# Neural-network predictions for known or invented materials

With an ML model of a learned potential, we obtain for amorphous Sb73Sr27 oxide a density of 4.48 g/cm³.
Calculations on a-SiAsTeSe (atomic ratio Si:As:Te:Se = 45:25:15:15) with an ML model of a learned potential yield a density of 3.82 g/cm³.
With an ML model of a learned potential, we obtain for amorphous As57Ta22Sr21 oxide a density of 4.80 g/cm³.
With an ML model of a learned potential, we obtain for a-AsSbTeSe (atomic ratio As:Sb:Te:Se = 21:18:26:35) a density of 5.11 g/cm³.
Calculations on amorphous Si46Y33Sc21 oxide with an ML model of a learned potential yield a density of 3.64 g/cm³.
Calculations on amorphous Te8Sb11S81 with an ML model of a learned potential yield a density of 2.95 g/cm³.
Calculations on a-SnSbSe (atomic ratio Sn:Sb:Se = 7:16:77) with an ML model of a learned potential yield a density of 4.75 g/cm³.
With an ML model of a learned potential, we obtain for a-GaGeAsTeSe (atomic ratio Ga:Ge:As:Te:Se = 13:34:19:13:21) a density of 4.93 g/cm³.